Surrogate-model predictions

According to ML-HSE06, Cl at an O site paired with an extra, interstitial N atom in wurtzite ZnO (remark: shallow levels aren't counted) has a ε(+2/+1) above the valence band maximum of 0.42 eV. At the ML-predicted HSE06 level, the nearest-neighbour pair of a single Zn atom replacing Zr and the N-on-O substitution in monoclinic ZrO2 (P21/c) (remark: shallow levels aren't counted) shows a E(+5/+3) − E_VBM of 0.61 eV. At the estimated HSE06 level, Be substituting for Hf next to an interstitial Mn atom in polar orthorhombic HfO2 (remark: shallow levels aren't counted) shows an energy of the -2/-3 transition above the valence band top of 5.17 eV. At the ML-HSE06 level, Mg on the C sublattice in the first coordination shell of a single Au atom replacing C in 4H-SiC (remark: shallow levels aren't counted) shows a +2/+1 charge-state transition energy above the VBM of 0.49 eV.